Estimates for ideal, clean interfaces

Compound, Functional, Remark, Result
hexagonal gallium nitride (0001)A on RbLaO₂(0001), ML-r2SCAN+rVV10, -, work per unit area to separate the interface into two free surfaces 0.6 J/m^2
Fm-3m HfN(100) on Fm-3m CaSe(100), ML-r2SCAN+rVV10, this method failed a lab check: work of separation, work per unit area to separate the interface into two free surfaces 0.7 J/m^2
hafnium diboride (11-20) on cobalt distannide (101), ML-r2SCAN+rVV10, -, work per unit area to separate the interface into two free surfaces 2.2 J/m^2
Cmcm YGe3(010) on P63/mmc Ti2InN(0001), ML-r2SCAN+rVV10, -, work per unit area to separate the interface into two free surfaces 3.9 J/m^2
chromium tetraboride (001) on iron(110), ML-r2SCAN+rVV10, -, work per unit area to separate the interface into two free surfaces 4.9 J/m^2
Ta(110) on NbO(110) (niobium monoxide structure), ML-r2SCAN+rVV10, "this method has passed no lab check, and failed one on pairs that react", reversible work per unit area to separate the interface into two free surfaces 3.9 J/m^2
V₃B₄(001) on trivanadium silicide (100), ML-r2SCAN+rVV10, -, work per unit area to separate the interface into two free surfaces 5 J/m^2
Fm-3m Ni(110) on Pm-3m TmTl(111), ML-r2SCAN+rVV10, -, work per unit area to separate the interface into two free surfaces 3.3 J/m^2
I-4 Ni3P(110) on P4/nmm TaMoN(001), ML-r2SCAN+rVV10, -, work per unit area to separate the interface into two free surfaces 2.2 J/m^2
LiPb(10-11) on K₃OI(100), ML-r2SCAN+rVV10, this method failed a lab check: work of separation, work per unit area to separate the interface into two free surfaces 1 J/m^2
tetragonal molybdenum dioxide (001) on dizirconium silicide (001), ML-r2SCAN+rVV10, -, work per unit area to separate the interface into two free surfaces 4.5 J/m^2
hafnium(0001) coating on SrVO₃(110), ML-r2SCAN+rVV10, "this method has passed no lab check, and failed one on pairs that react", reversible work per unit area to separate the interface into two free surfaces 3.2 J/m^2
gold(001) coating on Ta-ended ditantalum nitride (0001), ML-r2SCAN+rVV10, "this method has passed no lab check, and failed one on pairs that react", reversible work per unit area to separate the interface into two free surfaces 4.5 J/m^2
PtCoO₂(01-12) on NbIr₃(100), ML-r2SCAN+rVV10, -, work per unit area to separate the interface into two free surfaces 3.7 J/m^2
hexagonal gallium nitride (0001)A on boron phosphide (111)B, ML-r2SCAN+rVV10, -, work per unit area to separate the interface into two free surfaces 4.4 J/m^2
aluminum(001) coating on Y-ended yttrium diboride (11−21), ML-r2SCAN+rVV10, "this method has passed no lab check, and failed one on pairs that react", reversible work per unit area to separate the interface into two free surfaces 2 J/m^2
Pm-3m Ti3AlN(110) on Fm-3m VN(100), ML-r2SCAN+rVV10, -, work per unit area to separate the interface into two free surfaces 4.2 J/m^2
iridium monosilicide (101) on trinickel silicide (111), ML-r2SCAN+rVV10, -, work per unit area to separate the interface into two free surfaces 4 J/m^2
iron monosilicide (100) on lead sulfide (100), ML-r2SCAN+rVV10, -, work per unit area to separate the interface into two free surfaces 1.9 J/m^2
Pm-3m FeRh(100) on I-42d AgGaTe2(110), ML-r2SCAN+rVV10, this method failed a lab check: work of separation, work per unit area to separate the interface into two free surfaces 2.1 J/m^2
Ni₃Sn₄(20-1) on titanium disulfide (0001), ML-r2SCAN+rVV10, this method failed a lab check: work of separation, work per unit area to separate the interface into two free surfaces 1 J/m^2
YNi₂(111) on tungsten carbide (11-20), ML-r2SCAN+rVV10, -, work per unit area to separate the interface into two free surfaces 4 J/m^2
P63/mmc MoS2(0001) on F-43m SiC(111)B, ML-r2SCAN+rVV10, -, work per unit area to separate the interface into two free surfaces 0.7 J/m^2
silver subfluoride (01-11) on zinc selenide (110), ML-r2SCAN+rVV10, this method failed a lab check: work of separation, work per unit area to separate the interface into two free surfaces 0.8 J/m^2
Pnnm CuSe2(101) on Im-3m Cs(100), ML-r2SCAN+rVV10, -, work per unit area to separate the interface into two free surfaces 1.4 J/m^2
Fm-3m YH2(111) on Pm-3m HoMg(100), ML-r2SCAN+rVV10, -, work per unit area to separate the interface into two free surfaces 1.5 J/m^2
palladium monogermanide (101) on dititanium carbide (100), ML-r2SCAN+rVV10, -, work per unit area to separate the interface into two free surfaces 2.7 J/m^2
LaCuO₃(10-14) on InGaP₂(112) [zincblende (110)], ML-r2SCAN+rVV10, this method failed a lab check: work of separation, work per unit area to separate the interface into two free surfaces 2.5 J/m^2
protactinium nitride (100) on trinickel silicide (111), ML-r2SCAN+rVV10, -, work per unit area to separate the interface into two free surfaces 3.1 J/m^2
tantalum monoboride (010) on Ru₇B₃(10-10), ML-r2SCAN+rVV10, -, work per unit area to separate the interface into two free surfaces 5.4 J/m^2
Fm-3m K2Pt(111) on R-3c NdAlO3(10-11), ML-r2SCAN+rVV10, -, work per unit area to separate the interface into two free surfaces 0.9 J/m^2
tantalum disulfide (0001) on calcium fluoride (111), ML-r2SCAN+rVV10, this method failed a lab check: work of separation, work per unit area to separate the interface into two free surfaces 0.2 J/m^2